All results below come from a machine-learned surrogate that estimates what the named method would give; none is a calculation or measurement. Some random noise has been added.

In the ML-predicted r2SCAN+rVV10 description of TiN(001) on rhombohedral perovskite-type LaAlO3(11-20) with a sheet density of 6.2e14 F atoms per cm² where the two meet (remark: this method failed a lab check: a work of adhesion's change between two substrates), the work of separation (relaxed, with the impurity staying on whichever surface gives the lower energy) is 1.6 J/m2.
The entry for a pair of adjacent defects in Cu2O comprising H substituting for O and Li substituting for Cu records the ML-predicted HSE06 binding energy (drop in energy from two distant neutral defects to one neutral pair) as 0.1 eV.
For reference, the ML-predicted r2SCAN interfacial segregation energy (energy at the preferred interface site, taking the semiconductor interior as zero) for Sb substituting for Si at the amorphous SiO1.22N0.52/Si(001) interface (remark: an idealized interface; a learned potential made the glass) is 0.0 eV.
Checked the ML-predicted r2SCAN energy of segregation (dopant at the optimal interface site minus dopant in the semiconductor) for an interstitial S atom at the Zr3Si2/Ge(110) interface (remark: an idealized interface) and got -1.97 eV.
Evaluating the defect-pair binding energy for the nearest-neighbour pair of interstitial S and the B_i defect in Si (remark: all defects neutral) with ML-predicted HSE06 gives 2.1 eV.
In the ML-predicted HSE06 description of P substituting for As and one Hf atom in place of a host Ga atom on neighbouring sites in InGaAs2 (remark: all defects neutral), the defect-defect binding energy is about 0.65 eV.
Note on the Ag(111)/InTaO4(010) (wolframite structure) interface with B at an areal density of 12.0 nm^-2 (remark: not checked against measurements): work of separation with ML-predicted r2SCAN is about 0.7 J/m2.
The value we adopt for the ML-predicted r2SCAN solute segregation energy (energy with the dopant at its preferred interface site less that with it in the semiconductor) of N at an interstitial site at the interface between Ni3Ge and Si(111) (remark: an idealized interface) is -2.3 eV.
In the ML-predicted HSE06 description of a complex of one N atom in an interstitial position and one Mo atom in an interstitial position at nearest-neighbour separation in Si, the neutral-pair binding energy (positive when the pair is more stable than its separate neutral parts) is 1.65 eV.
With ML-predicted r2SCAN, the separation energy per unit area (after relaxation, impurity kept on the side that minimizes the energy) for the Rh(111)/LaScO3(001) (orthorhombic perovskite structure) boundary decorated with 0.47 ML of F (remark: not checked against measurements) is 1.9 J/m².
For B occupying one Al site immediately neighbouring the As vacancy in AlAs (remark: all defects neutral), ML-predicted HSE06 gives the defect-pair binding energy as 0.7 eV.
